Wherever a method is named below, the value is a machine-learned estimate of what it would give, not a calculation or measurement. Some random noise has been added.

The entry for Ag(001) on Al2O3(0001) (corundum structure) with O at 4.1 atoms per nm² between them (remark: this method failed a lab check: a work of adhesion's change between two substrates) records the ML-r2SCAN+rVV10 relaxed work of separation (impurity left on the energetically preferred surface) as about 1.6 J/m².
ML-HSE06 | substitutional Br on the O site as a nearest neighbour of Co occupying one La site in hexagonal La2O3 | pair dissociation energy (energy needed to split the neutral pair into isolated neutral defects) | about 1.9 eV
Next is one La atom in place of a host Zr atom paired with an interstitial S atom at nearest-neighbour distance in monoclinic ZrO2, where ML-HSE06 puts the pair binding energy (neutral charge states, negative if unbound) at about 1.2 eV.
What does ML-HSE06 give for the pair stabilization energy (energy saved by combining two neutral defects into a neutral complex) of the first-neighbour pair formed by the Co-on-Si substitution and substitutional Cr on the Ge site in SiGe, ordered as zinc blende (the real alloy is random)? 1.50 eV.
Using ML-HSE06, we find that the total binding energy (fully separated minus clustered, neutral charge states throughout) for a cluster of two P and two S substituted next to a vacancy in germanium is 7.75 eV.
Note that the ML-HSE06 pair stabilization energy (energy saved by combining two neutral defects into a neutral complex) for a complex of interstitial C and Cu on the Si sublattice at nearest-neighbour separation in SiO2 (P3221) is about 4.4 eV.
Result for an extra B atom between lattice sites in the interfacial region of amorphous Al2Hf2O7/Si(001) (remark: an idealized interface; a learned potential made the glass), ML-r2SCAN level, energy of segregation (dopant at the optimal interface site minus dopant in the semiconductor): about -2.0 eV.
Here the segregation energy per atom (most stable interface position minus a position inside the semiconductor) for the Ru interstitial where amorphous La0.6Al0.4O1.5 meets Ge(001) (remark: an idealized interface; a learned potential made the glass) is given by ML-r2SCAN as -0.5 eV.
We consider an interface between YPt2 and Ge(001) containing the Ga_Ge substitutional defect (remark: an idealized interface), for which the ML-r2SCAN dopant segregation energy (positive if the dopant prefers the semiconductor interior to every interface site) is -0.57 eV.
The pair binding energy (energy of the isolated neutral defects minus that of the neutral pair) that ML-HSE06 assigns to the nearest-neighbour pair of one H atom in an interstitial position and the Se_O substitutional defect in HfSiO4 (I41/amd) is -0.2 eV.
Turning to a single C atom replacing Al in the first coordination shell of P at a site normally held by Al in wurtzite AlN, the ML-HSE06 neutral complex binding energy amounts to about 1.56 eV.
Result for an interface holding 5.9 Zr atoms per square nanometre between In(101) and YF3(111) (β-YF3 structure) (remark: not checked against measurements), ML-r2SCAN level, relaxed separation work (lower of the values for leaving the impurity on the film or on the substrate): 0.22 J/m².
Going by ML-HSE06, the binding energy (cost of moving the two defects far apart, all species neutral) for an interstitial Cl atom and Ni occupying one Ga site in adjacent positions in the GaP lattice should be about 1.0 eV.
Estimated neutral-pair binding energy for H at a site normally held by S next to Mo at an interstitial site in bulk 2H-MoS2 (ML-HSE06): 1.7 eV.
The entry for the 1NN complex of Zr on the Mo sublattice with As at a site normally held by Se in monolayer MoSe2 records the ML-HSE06 pair binding energy (neutral charge states, negative if unbound) as 1.0 eV.
For reference, the ML-r2SCAN dopant segregation energy (positive if the dopant prefers the semiconductor interior to every interface site) for Mn at an interstitial site sitting between the CaGe (CrB type) film and the Si(001) surface (remark: an idealized interface) is -1.39 eV.
For a defect pair in SiGe with an extra Cr atom between lattice sites next to the Ta_i defect, the pair dissociation energy (energy needed to split the neutral pair into isolated neutral defects) expected from ML-HSE06 is 0.30 eV.
